Task: estimate the ML-HSE result for As$_{\mathrm{Se}}$ in Mg$_{5}$Se$_{4}$S [Immm, no. 71] (remark: further charges may be stable).
Answer: trap level E$_{t}$ − E$_{v}$ (1-/0) 0.72 eV

Q: What does ML-r²SCAN give for amorphous tungsten-hafnium-boron (55 at.% W, 19 at.% Hf and 26 at.% B) (remark: a learned potential made the glass)?
A: The mass per unit volume is 15.69 g/cm^3.

Task: estimate the ML-r²SCAN result for NiCu$_{2}$Ag$_{5}$ [P4/mmm, no. 123].
Answer: estimated E$_{g}$ 0.00 eV

Q: What does ML-r2SCAN with HSE06 band edges give for N$_{\mathrm{O}}$ in MgPt$_{3}$O$_{6}$ [Cmmm, no. 65] (remark: further charges may be stable)?
A: The trap level E$_{t}$ − E$_{v}$ (1-/0) is 0.34 eV.